| Crystal | Space group | Functional | Cohesive energy [eV/atom] |
|---|---|---|---|
| monoclinic Zn2Cu3Y2 | No. 12 | ML-DFT-r2SCAN | 3.52 |